Values estimated by a neural network

amorphous Sr0.44Si0.28La0.21Ti0.07O0.87N0.39; ML-HSE06 (remark: a learned potential made the glass); predicted electronic band gap taking tail states into account 3.4 eV
amorphous Si67Mg33 oxide; ML-r2SCAN (remark: a learned potential made the glass); predicted electronic band gap taking tail states into account 4.4 eV
amorphous (La2O3)0.336(SiO2)0.571(Al2O3)0.093; ML-r2SCAN (remark: a learned potential made the glass); predicted electronic band gap taking tail states into account 4.5 eV
amorphous (SiO2)0.701(Al2O3)0.299; ML-HSE06 (remark: a learned potential made the glass); predicted electronic band gap taking tail states into account 5.8 eV